Q: What does ML-r²SCAN with HSE06's shift give for amorphous Cu40Zn29Zr18Ge13 oxide (remark: a learned potential made the glass; this method failed a lab check)?
A: The predicted Tauc-plot optical bandgap is 3.63 eV.

Task: estimate the ML-r²SCAN with HSE06's shift result for melt-quenched amorphous La2O3-SiO2-Al2O3 (27.9 mol% La2O3 and 19.1 mol% Al2O3, balance SiO2) (remark: a learned potential made the glass; this method failed a lab check).
Answer: predicted Tauc-plot optical bandgap 6.29 eV

Q: What does ML-r²SCAN with HSE06's shift give for melt-quenched amorphous Ta2O5-doped HfO2 (8.1 mol% Ta2O5) (remark: a learned potential made the glass; this method failed a lab check)?
A: The predicted Tauc-plot optical bandgap is 5.05 eV.

Q: What does ML-r²SCAN with HSE06's shift give for amorphous Y39Si35Mo26 oxide (remark: a learned potential made the glass; this method failed a lab check)?
A: The predicted Tauc-plot optical bandgap is 4.24 eV.

Q: What does ML-r²SCAN with HSE06's shift give for melt-quenched amorphous B0.41La0.31Al0.28O1.5 (remark: a learned potential made the glass; this method failed a lab check)?
A: The predicted Tauc-plot optical bandgap is 6.35 eV.

Q: What does ML-r²SCAN with HSE06's shift give for melt-quenched amorphous Te83Al9Ti8 (remark: a learned potential made the glass; this method failed a lab check)?
A: The predicted Tauc-plot optical bandgap is 0.70 eV.

Q: What does ML-r²SCAN with HSE06's shift give for amorphous Ti40Te60 (remark: a learned potential made the glass; this method failed a lab check)?
A: The predicted Tauc-plot optical bandgap is 1.41 eV.

Task: estimate the ML-r²SCAN with HSE06's shift result for melt-quenched amorphous Te52Sb31La17 (remark: a learned potential made the glass; this method failed a lab check).
Answer: predicted Tauc-plot optical bandgap 0.99 eV

Task: estimate the ML-r²SCAN with HSE06's shift result for melt-quenched amorphous Al2O3/Y2O3-doped HfO2 (18.3 mol% Al2O3 and 3.7 mol% Y2O3) (remark: a learned potential made the glass; this method failed a lab check).
Answer: predicted Tauc-plot optical bandgap 5.62 eV

Task: estimate the ML-r²SCAN with HSE06's shift result for melt-quenched amorphous Y2O3-ZrO2-Ta2O5 (27.6 mol% ZrO2 and 12.1 mol% Ta2O5, balance Y2O3) (remark: a learned potential made the glass; this method failed a lab check).
Answer: predicted Tauc-plot optical bandgap 5.12 eV

Task: estimate the ML-r²SCAN with HSE06's shift result for a-Ag47Ga31As17Ge5 (remark: a learned potential made the glass; this method failed a lab check).
Answer: predicted Tauc-plot optical bandgap 1.10 eV

Q: What does ML-r²SCAN with HSE06's shift give for melt-quenched amorphous Te59As24Se17 (remark: a learned potential made the glass; this method failed a lab check)?
A: The predicted Tauc-plot optical bandgap is 0.71 eV.

Q: What does ML-r²SCAN with HSE06's shift give for amorphous Sb83As17 oxide (remark: a learned potential made the glass; this method failed a lab check)?
A: The predicted Tauc-plot optical bandgap is 3.08 eV.

Q: What does ML-r²SCAN with HSE06's shift give for melt-quenched amorphous SiO2-SrO-Na2O (28.1 mol% SrO and 12.4 mol% Na2O, balance SiO2) (remark: a learned potential made the glass; this method failed a lab check)?
A: The predicted Tauc-plot optical bandgap is 5.75 eV.

Task: estimate the ML-r²SCAN with HSE06's shift result for melt-quenched amorphous S38Sb36Se15As11 (remark: a learned potential made the glass; this method failed a lab check).
Answer: predicted Tauc-plot optical bandgap 1.45 eV

Task: estimate the ML-r²SCAN with HSE06's shift result for amorphous As23In9Se68 (remark: a learned potential made the glass; this method failed a lab check).
Answer: predicted Tauc-plot optical bandgap 1.47 eV

Task: estimate the ML-r²SCAN with HSE06's shift result for amorphous Al47Hf37Pb16 oxynitride with 50% N (remark: a learned potential made the glass; this method failed a lab check).
Answer: predicted Tauc-plot optical bandgap 3.25 eV

Task: estimate the ML-r²SCAN with HSE06's shift result for melt-quenched amorphous La0.64Y0.18Ca0.18OxNy (N/(N+O) = 0.48) (remark: a learned potential made the glass; this method failed a lab check).
Answer: predicted Tauc-plot optical bandgap 2.62 eV

Q: What does ML-r²SCAN with HSE06's shift give for amorphous Cu66Al28Ga6 oxide (remark: a learned potential made the glass; this method failed a lab check)?
A: The predicted Tauc-plot optical bandgap is 3.45 eV.

Q: What does ML-r²SCAN with HSE06's shift give for melt-quenched amorphous Se64Al20Sb16 (remark: a learned potential made the glass; this method failed a lab check)?
A: The predicted Tauc-plot optical bandgap is 1.54 eV.

Q: What does ML-r²SCAN with HSE06's shift give for melt-quenched amorphous ZrO2-Nb2O5-Ta2O5 (16.8 mol% Nb2O5 and 12.3 mol% Ta2O5, balance ZrO2) (remark: a learned potential made the glass; this method failed a lab check)?
A: The predicted Tauc-plot optical bandgap is 4.43 eV.

Task: estimate the ML-r²SCAN with HSE06's shift result for amorphous Si91Zr9 oxynitride with 34% N (remark: a learned potential made the glass; this method failed a lab check).
Answer: predicted Tauc-plot optical bandgap 4.18 eV

Task: estimate the ML-r²SCAN with HSE06's shift result for melt-quenched amorphous Ta0.78Ga0.16Zr0.06OxNy (N/(N+O) = 0.15) (remark: a learned potential made the glass; this method failed a lab check).
Answer: predicted Tauc-plot optical bandgap 3.90 eV

Task: estimate the ML-r²SCAN with HSE06's shift result for amorphous Si81Al19 oxynitride with 74% N (remark: a learned potential made the glass; this method failed a lab check).
Answer: predicted Tauc-plot optical bandgap 4.85 eV